Estimates, from a fitted model

Columns: ML-estimated formation enthalpy [eV/atom]; ML-estimated room-temperature thermal conductivity [W/(m K)]; ML-estimated maximum zone-centre phonon frequency [cm⁻¹]; ML-estimated elastic modulus [GPa]
DyB2Cl9 | -1.62 1.12 830 14.9
cesium rubidium europium fluoride (Cs2Rb3Eu3F14) | -3.60 1.51 450 37.8
dysprosium oxyfluoride | -4.22 5.1 510 188
Fm-3m Br6Cs2S | -1.01 0.57 300 17.9
scandium difluoride | -3.69 7.9 450 106
CuBr2N2F6 | -0.83 1.13 1200 13.9
CaNi5 intermetallic | -0.14 46.6 320 166
Ta5Sn3 | -0.16 6.6 230 165